Predictions of a model fitted to DFT for real and hypothetical materials (not calculations).

Crystal, Space group, Method, Largest principal value of ωp [eV]
Ni5Zn2Sb, #139, ML-DFT (r2SCAN), 4.81